Rough figures, taken from calculations and perturbed at random

Al on In's site next to Ge on In's site in bixbyite In2O3 (Ia-3) was studied in approximate HSE, where its complex binding energy (energy cost of separating the pair) for neutral defects equals -0.16 eV. A germanium atom occupying an aluminum lattice site in alpha-Al2O3 (R-3c) was studied in approximate HSE (remark: some electrons of Ge_Al(-3) may be the host's own), where its (-1/-3) level relative to the valence band maximum equals 7.76 eV. Within approximate HSE, a pair made of a calcium atom occupying a hafnium lattice site and a barium atom occupying a hafnium lattice site in baddeleyite-type HfO2 (remark: the host may rearrange around Ba_Hf–Ca_Hf(-2)) is found to have a (-2/-4) level relative to the valence band maximum of 2.55 eV. A pair made of an indium atom occupying a gallium lattice site and a cadmium atom occupying a gallium lattice site in hexagonal GaN was studied in approximate HSE, where its (0/-1) level relative to the valence band maximum equals 1.11 eV. Within approximate HSE, Te on Si's site next to interstitial H in diamond cubic Si (Fd-3m) is found to have a complex binding energy (energy cost of separating the pair) for Fermi level at the conduction band minimum of 1.76 eV. Mg on C's site next to P on C's site in C (Fd-3m) was studied in approximate HSE, where its complex binding energy (energy cost of separating the pair) for neutral defects equals 4.37 eV. A pair made of a magnesium atom occupying a silicon lattice site and a magnesium atom occupying a silicon lattice site in beta-Si3N4 (P63/m) was studied in approximate HSE, where its complex binding energy (energy cost of separating the pair) for Mg(Si) (q = -2) + Mg(Si) (q = -1) → (Mg(Si)–Mg(Si)) (q = -3) equals -0.43 eV. A pair made of a titanium atom occupying a silicon lattice site and a phosphorus atom occupying a silicon lattice site in 4H-SiC was studied in approximate HSE, where its complex binding energy (energy cost of separating the pair) for P(Si) (q = +1) + Ti(Si) (q = -1) → (P(Si)–Ti(Si)) (q = 0) equals 0.2 eV. A pair made of a nitrogen atom occupying an oxygen lattice site and a calcium atom occupying a zirconium lattice site in monoclinic ZrO2 (P21/c) was studied in approximate HSE (remark: the host may rearrange around Ca_Zr–N_O(0)), where its complex binding energy (energy cost of separating the pair) for Ca(Zr) (q = -2) + N(O) (q = +2) → (Ca(Zr)–N(O)) (q = 0) equals 1.27 eV. Within approximate HSE, Sc on Al's site next to a vacancy of Al in wurtzite AlN (P63mc) (remark: Sc_Al–v_Al can rearrange into a lower defect) is found to have a (+1/0) level relative to the valence band maximum of 0.75 eV. Mg on Ga's site next to a vacancy of Ga in beta-Ga2O3 (C2/m) was studied in approximate HSE (remark: Mg_Ga–v_Ga(+1) can rearrange into a lower defect; the host may rearrange around Mg_Ga–v_Ga(+1); Mg_Ga–v_Ga(-1) has rearranged away from the named sites; Mg_Ga–v_Ga can rearrange into a lower defect), where its (+1/-1) level relative to the valence band maximum equals 1.44 eV. Mg on Hf's site next to N on O's site in HfZrO4 (Pc) (an ordered alloy) was studied in approximate HSE, where its (+3/+2) level's depth below the conduction band minimum equals 4.34 eV. Ge migration by the interstitial mechanism in TiO2 (I41/amd) (anatase, charge +4) was studied in approximate r²SCAN, where its migration barrier for 3D percolation equals 1.26 eV. A pair made of a missing nitrogen atom and a beryllium atom occupying a boron lattice site in h-BN (P63/mmc) was studied in approximate HSE, where its complex binding energy (energy cost of separating the pair) for Be(B) (q = -1) + v(N) (q = +1) → (Be(B)–v(N)) (q = 0) equals 3.1 eV. Within approximate HSE, Si migration by the vacancy mechanism in GaSb (F-43m) (zinc-blende, on Ga's site, paired with a vacancy of Ga, charge -2) is found to have a migration barrier for 3D percolation of 2.02 eV. A pair made of hydrogen in an interstitial position and a missing magnesium atom in MgO (Fm-3m) was studied in approximate HSE, where its complex binding energy (energy cost of separating the pair) for Fermi level at the conduction band minimum equals -0.9 eV. Within approximate HSE, a pair made of a missing tin atom and an indium atom occupying a tin lattice site in alpha-SnO is found to have a complex binding energy (energy cost of separating the pair) for In(Sn) (q = -1) + v(Sn) (q = -2) + 2 h⁺ → (In(Sn)–v(Sn)) (q = -1) of -0.2 eV. A pair made of a sulfur atom occupying an oxygen lattice site and an aluminum atom occupying a silicon lattice site in low quartz (SiO2) was studied in approximate HSE, where its complex binding energy (energy cost of separating the pair) for Fermi level at the conduction band minimum equals 0.3 eV. Within approximate r²SCAN, As(i) migration in rutile GeO2 (P42/mnm) (q=+3) is found to have a ΔEm ([0 1 0] direction) of 1.75 eV. Vacancy-assisted diffusion of substitutional nitrogen on sulfur sites in zinc-blende ZnS (F-43m) (q=-1) was studied in approximate r²SCAN (remark: The lowest form's or the saddle's largest moves, in the smaller cell and then in HSE06, add up to over 0.8 Å, so HSE06's value is less sure), where its migration barrier for 3D percolation equals 3.89 eV. Within approximate HSE, a pair made of a missing oxygen atom and an yttrium atom occupying a lanthanum lattice site in A-La2O3 is found to have a complex binding energy (energy cost of separating the pair) for Y(La) (q = 0) + v(O) (q = +1) → (Y(La)–v(O)) (q = +1) of 0.42 eV. Within approximate r²SCAN, vacancy-assisted diffusion of substitutional vanadium on tantalum sites in bcc Ta (Im-3m) is found to have a migration barrier for 3D percolation of 0.96 eV. A pair made of a magnesium atom occupying an aluminum lattice site and a fluorine atom occupying an oxygen lattice site in rhombohedral LaAlO3 (R-3c) was studied in approximate HSE, where its (+2/+1) level relative to the valence band maximum equals -0.52 eV. Within approximate HSE, a pair made of a missing silicon atom and a phosphorus atom occupying a silicon lattice site in zircon-type ZrSiO4 (remark: P_Si–v_Si can rearrange into a lower defect; v_Si(0) can rearrange into a lower defect; the host may rearrange around v_Si(0); v_Si can rearrange into a lower defect) is found to have a complex binding energy (energy cost of separating the pair) for neutral defects of 3.97 eV.